Neural-network predictions for real and hypothetical materials (not first-principles results):

crystal & theory & remark & result \\
\hline
K0.5Na0.5TaO3/KTaO3 on Ca0.5Pb0.5Zr0.5Hf0.5O3(001) & an ML model of a dielectric-dependent hybrid with spin–orbit coupling & this method failed a lab check & conduction-band edge of KTaO3 above that of K0.5Na0.5TaO3 -0.1 eV \\
La0.5Y0.5Al0.5In0.5O3/Sr0.5Pb0.5TiO3 on GdScO3(001) & an ML model of a dielectric-dependent hybrid with spin–orbit coupling & this method failed a lab check & conduction-band edge of Sr0.5Pb0.5TiO3 above that of La0.5Y0.5Al0.5In0.5O3 -2.5 eV \\
BiScO3/SrSnO3 heterojunction grown on KTaO3(001) & an ML model of a dielectric-dependent hybrid with spin–orbit coupling & this method failed a lab check & conduction-band edge of SrSnO3 above that of BiScO3 -0.5 eV \\
β-AlGa0.5In0.5O3/β-Ga1.5Al0.5O3 heterojunction grown on β-Ga2O3(001) & an ML model of a dielectric-dependent hybrid with spin–orbit coupling & this method failed a lab check & conduction-band edge of β-Al0.5Ga1.5O3 above that of β-AlIn0.5Ga0.5O3 0.2 eV \\
PbTiO3/PbTi0.5Sn0.5O3 heterojunction grown on Sr0.5Ca0.5SnO3(001) & an ML model of a dielectric-dependent hybrid with spin–orbit coupling & this method failed a lab check & conduction-band edge of PbSn0.5Ti0.5O3 above that of PbTiO3 0.6 eV \\
PbTiO3/Ca0.5Ba0.5TiO3 heterojunction grown on PbSnO3(001) & an ML model of a dielectric-dependent hybrid with spin–orbit coupling & this method failed a lab check & conduction-band edge of Ba0.5Ca0.5TiO3 above that of PbTiO3 0.0 eV \\
β-Al0.75In0.5Ga0.75O3/β-Al1.25In0.25Ga0.5O3 on β-Al0.5Ga1.5O3(−201) & an ML model of a dielectric-dependent hybrid with spin–orbit coupling & this method failed a lab check & conduction-band edge of β-Al1.25In0.25Ga0.5O3 above that of β-Al0.75In0.5Ga0.75O3 0.6 eV \\
PbTiO3/CaGe0.25Sn0.75O3 heterojunction grown on CaTiO3(001) & an ML model of a dielectric-dependent hybrid with spin–orbit coupling & this method failed a lab check & conduction-band edge of CaSn0.75Ge0.25O3 above that of PbTiO3 0.9 eV \\
PbTiO3/YGaO3 heterojunction grown on LaSc0.25In0.75O3(001) & an ML model of a dielectric-dependent hybrid with spin–orbit coupling & this method failed a lab check & conduction-band edge of YGaO3 above that of PbTiO3 1.8 eV \\
β-Al0.75Ga1.25O3/β-Al0.25In0.5Ga1.25O3 on β-Al0.75Ga1.25O3(001) & an ML model of a dielectric-dependent hybrid with spin–orbit coupling & this method failed a lab check & conduction-band edge of β-Al0.25In0.5Ga1.25O3 above that of β-Al0.75Ga1.25O3 -0.9 eV \\
β-Al0.75Ga1.25O3/β-Al0.75In0.25GaO3 on β-Al1.5In0.25Ga0.25O3(010) & an ML model of a dielectric-dependent hybrid with spin–orbit coupling & this method failed a lab check & conduction-band edge of β-Al0.75In0.25GaO3 above that of β-Al0.75Ga1.25O3 -0.3 eV \\
Ca0.5Pb0.5Hf0.25Sn0.75O3/SrZrO3 heterojunction grown on GdScO3(001) & an ML model of a dielectric-dependent hybrid with spin–orbit coupling & this method failed a lab check & conduction-band edge of SrZrO3 above that of Ca0.5Pb0.5Hf0.25Sn0.75O3 0.4 eV \\
LaAl0.25Sc0.75O3/Ba0.5Sr0.5TiO3 on KNbO3(001) & an ML model of a dielectric-dependent hybrid with spin–orbit coupling & this method failed a lab check & conduction-band edge of Ba0.5Sr0.5TiO3 above that of LaAl0.25Sc0.75O3 -2.8 eV \\
β-Al0.75In0.5Ga0.75O3/β-AlIn0.25Ga0.75O3 on β-Ga2O3(001) & an ML model of a dielectric-dependent hybrid with spin–orbit coupling & this method failed a lab check & conduction-band edge of β-AlIn0.25Ga0.75O3 above that of β-Al0.75In0.5Ga0.75O3 0.5 eV \\
KNbO3/Y0.5La0.5ScO3 heterojunction grown on Ba0.5Sr0.5TiO3(001) & an ML model of a dielectric-dependent hybrid with spin–orbit coupling & this method failed a lab check & conduction-band edge of La0.5Y0.5ScO3 above that of KNbO3 3.4 eV \\
β-Al0.25In0.5Ga1.25O3/β-Ga2O3 on β-AlGaO3(001) & an ML model of a dielectric-dependent hybrid with spin–orbit coupling & this method failed a lab check & conduction-band edge of β-Ga2O3 above that of β-Al0.25In0.5Ga1.25O3 0.3 eV \\
LaScO3/KTaO3 on PbSnO3(001) & an ML model of a dielectric-dependent hybrid with spin–orbit coupling & this method failed a lab check & conduction-band edge of KTaO3 above that of LaScO3 -2.4 eV \\
β-AlGaO3/β-Al0.75In0.25GaO3 on β-AlGaO3(001) & an ML model of a dielectric-dependent hybrid with spin–orbit coupling & this method failed a lab check & conduction-band edge of β-Al0.75In0.25GaO3 above that of β-AlGaO3 -0.6 eV \\
β-Al0.75In0.5Ga0.75O3/β-AlGaO3 on β-AlGaO3(010) & an ML model of a dielectric-dependent hybrid with spin–orbit coupling & this method failed a lab check & conduction-band edge of β-AlGaO3 above that of β-Al0.75In0.5Ga0.75O3 1.3 eV \\
PbHf0.25Sn0.75O3/BaSn0.5Ge0.5O3 on AgNbO3(001) & an ML model of a dielectric-dependent hybrid with spin–orbit coupling & this method failed a lab check & conduction-band edge of BaSn0.5Ge0.5O3 above that of PbHf0.25Sn0.75O3 -2.3 eV \\
BaSn0.5Ge0.5O3/LaGaO3 on LaScO3(001) & an ML model of a dielectric-dependent hybrid with spin–orbit coupling & this method failed a lab check & conduction-band edge of LaGaO3 above that of BaSn0.5Ge0.5O3 3.5 eV \\
SrGe0.25Sn0.75O3/Ba0.5Pb0.5Hf0.25Ti0.75O3 heterojunction grown on La0.5Bi0.5Al0.75Sc0.25O3(001) & an ML model of a dielectric-dependent hybrid with spin–orbit coupling & this method failed a lab check & conduction-band edge of Ba0.5Pb0.5Hf0.25Ti0.75O3 above that of SrSn0.75Ge0.25O3 -0.4 eV \\
Pb0.5Ca0.5SnO3/BaSnO3 heterojunction grown on BaZr0.25Ti0.75O3(001) & an ML model of a dielectric-dependent hybrid with spin–orbit coupling & this method failed a lab check & conduction-band edge of BaSnO3 above that of Ca0.5Pb0.5SnO3 -1.2 eV \\
PbSnO3/CaHfO3 on SrTiO3(001) & an ML model of a dielectric-dependent hybrid with spin–orbit coupling & this method failed a lab check & conduction-band edge of CaHfO3 above that of PbSnO3 2.7 eV \\
β-Al1.5In0.5O3/β-Al0.75In0.25GaO3 on β-In0.25Ga1.75O3(010) & an ML model of a dielectric-dependent hybrid with spin–orbit coupling & this method failed a lab check & conduction-band edge of β-Al0.75In0.25GaO3 above that of β-Al1.5In0.5O3 -0.3 eV \\
β-Al1.25In0.25Ga0.5O3/β-Ga1.5Al0.5O3 heterojunction grown on β-Al0.75In0.25GaO3(001) & an ML model of a dielectric-dependent hybrid with spin–orbit coupling & this method failed a lab check & conduction-band edge of β-Al0.5Ga1.5O3 above that of β-Al1.25In0.25Ga0.5O3 -0.3 eV \\
Pb0.5Sr0.5ZrO3/Na0.5K0.5TaO3 heterojunction grown on Sr0.5Pb0.5HfO3(001) & an ML model of a dielectric-dependent hybrid with spin–orbit coupling & this method failed a lab check & conduction-band edge of K0.5Na0.5TaO3 above that of Sr0.5Pb0.5ZrO3 -1.4 eV \\
SrSnO3/Ba0.5Pb0.5Hf0.75Sn0.25O3 heterojunction grown on SrTiO3(001) & an ML model of a dielectric-dependent hybrid with spin–orbit coupling & this method failed a lab check & conduction-band edge of Ba0.5Pb0.5Hf0.75Sn0.25O3 above that of SrSnO3 0.6 eV \\
BiAlO3/KNbO3 heterojunction grown on CaTiO3(001) & an ML model of a dielectric-dependent hybrid with spin–orbit coupling & this method failed a lab check & conduction-band edge of KNbO3 above that of BiAlO3 -0.6 eV \\
LaGaO3/NaSbO3 heterojunction grown on Sr0.5Pb0.5TiO3(001) & an ML model of a dielectric-dependent hybrid with spin–orbit coupling & this method failed a lab check & conduction-band edge of NaSbO3 above that of LaGaO3 -3.2 eV \\
β-Ga2O3/β-Al1.5Ga0.5O3 on β-Ga2O3(010) & an ML model of a dielectric-dependent hybrid with spin–orbit coupling & this method failed a lab check & conduction-band edge of β-Al1.5Ga0.5O3 above that of β-Ga2O3 1.5 eV \\
Bi0.5La0.5InO3/BaTiO3 heterojunction grown on Ba0.5Pb0.5TiO3(001) & an ML model of a dielectric-dependent hybrid with spin–orbit coupling & this method failed a lab check & conduction-band edge of BaTiO3 above that of La0.5Bi0.5InO3 -1.4 eV \\